Estimated by a model fitted to DFT

Compound, System, Functional, Remark, Charge-state transition level (+2/+3) referenced to the VBM [eV]
ferroelectric orthorhombic HfO2, substitutional Al on the Hf site neighboring interstitial Mn, ML-predicted HSE06, shallow levels aren't counted, 1.92